Rb2PdGe5S12 (I4/mcm), (105) surface plane
functional: ML-r2SCAN meta-GGA
ionization potential (IP): 5.1 eV

GaAsSb (Sb content 75%)–In0.875Ga0.125As0.375P0.625 heterointerface grown on InP(001)
functional: ML-HSE06+SOC
remark: this method failed a lab check
valence band offset Ev(first layer) − Ev(second layer): 0.8 eV